LaAg6SbSe5S2 (Pbca) was studied in ML-r2SCAN and r2SCAN+rVV10, where its high-frequency dielectric constant equals 9.9.